Estimated by a model fitted to DFT

| Compound | Method | Remark | Result |
|---|---|---|---|
| Fd-3m SrPd2(111) on I4/mcm Nb5Si3(101) | ML-estimated r²SCAN+rVV10 | - | ideal work of separation (W_sep) 2.62 J/m2 |
| Im-3m Fe(110) on Fd-3m NdPt2(100) | ML-estimated r²SCAN+rVV10 | - | ideal work of separation (W_sep) 3.54 J/m2 |
| NbPd3(001) on a Hf3AlN(001) substrate | ML-estimated r²SCAN+rVV10 | - | ideal work of separation (W_sep) 4.32 J/m2 |
| P6/mmm NbAu2(10-10) on Cmcm MgTi2O5(001) | ML-estimated r²SCAN+rVV10 | this method failed a lab check: work of separation | ideal work of separation (W_sep) 2.71 J/m2 |
| ZrGe2(001) on a K2SO4(001) substrate | ML-estimated r²SCAN+rVV10 | this method failed a lab check: work of separation | ideal work of separation (W_sep) 0.66 J/m2 |
| Pm-3m CsBr(110) on F-43m CdS(110) | ML-estimated r²SCAN+rVV10 | - | ideal work of separation (W_sep) 0.45 J/m2 |
| Os(0001) on V-ended VB2(0001) (aluminium diboride structure) | ML-estimated r²SCAN+rVV10 | this method has passed no lab check, and failed one on pairs that react | separation work 6.11 J/m2 |
| ErAs(100) on a TiW(111) [bcc (111)] substrate | ML-estimated r²SCAN+rVV10 | - | ideal work of separation (W_sep) 2.5 J/m2 |